# Output of a DFT surrogate for known or invented materials (not first-principles results)

[ML-r2SCAN meta-GGA] B₂SiO₅ [P1̄]: reflectance R (hν < Eg) = 0.0518
[ML-HSE06 hybrid DFT] GeSnF₆ [P3₂]: reflectance R (hν < Eg) = 0.0532
[ML-HSE06 hybrid DFT] HfGeO₄ [P2₁2₁2]: reflectance R (hν < Eg) = 0.112
[ML-r2SCAN meta-GGA] NaSr₂AgSe₂F₂ [P4/nmm]: reflectance R (hν < Eg) = 0.125
[ML-r2SCAN and r2SCAN+rVV10] LuIrSe₃ [R3̄]: reflectance R (hν < Eg) = 0.306
[ML-r2SCAN and r2SCAN+rVV10] Mg₅Be₂Cd₃Te₁₀ [P1]: reflectance R (hν < Eg) = 0.179
[ML-r2SCAN and r2SCAN+rVV10] K₃Na₆AlGa₇P₁₁ [P2/c]: reflectance R (hν < Eg) = 0.207
[ML-r2SCAN meta-GGA] Ba₂In₂O₅ [C2/m]: reflectance R (hν < Eg) = 0.116
[ML-HSE06 hybrid DFT] CrSnSiO6 [P42nm]: reflectance R (hν < Eg) = 0.149
[ML-r2SCAN meta-GGA] SrAgSeF [P4/nmm]: reflectance R (hν < Eg) = 0.149
[ML-r2SCAN and r2SCAN+rVV10] Zn8Cd2InGaSe13 [R-3]: reflectance R (hν < Eg) = 0.194
[ML-HSE06 hybrid DFT] Yb₂Pb₂O₇ [P2₁/m]: reflectance R (hν < Eg) = 0.133
[ML-HSE06 hybrid DFT] andalusite-type Al₂GeO₅: reflectance R (hν < Eg) = 0.0617
[ML-HSE06 hybrid DFT] SrYCoMnO₆ [Cm]: reflectance R (hν < Eg) = 0.186
[ML-r2SCAN meta-GGA] Ca2As2O7 [Fd-3m]: reflectance R (hν < Eg) = 0.123
[ML-r2SCAN meta-GGA] Y₄Lu₉Sc₃O₂₄ [R3̄]: reflectance R (hν < Eg) = 0.107